NiBBi (#12) by ML-DFT (r2SCAN) => shear modulus μ 20.8 GPa
ordered Al₃W₀.₅Mo₀.₅ (#156) by ML-DFT (r2SCAN) => shear modulus μ 95 GPa
Cr4Rh4Ir5 (I4/m) by ML-DFT (r2SCAN) => shear modulus μ 156 GPa
BaPtW₃O₁₂ (#148) by ML-DFT (r2SCAN) => shear modulus μ 27.7 GPa
ordered Hf₀.₅Zr₀.₅Cu₃ (#25) by ML-DFT (r2SCAN) => shear modulus μ 45.4 GPa
ordered BaGe₁.₅Sn₀.₅ (#6) by ML-DFT (r2SCAN) => shear modulus μ 21.6 GPa
SrCdGeTe₄ (#40) by ML-DFT (r2SCAN) => shear modulus μ 13.1 GPa
BaY₃In₄ (#123) by ML-DFT (r2SCAN) => shear modulus μ 22.4 GPa